Output of a DFT surrogate for known or invented materials

C3Cr4AmO12 in Pm | ML-r2SCAN+U | formation energy with spin-orbit coupling: -2.11 eV/atom
EuTmTc4Au2O16 in Ama2 | ML-r²SCAN | formation energy with spin-orbit coupling: -1.81 eV/atom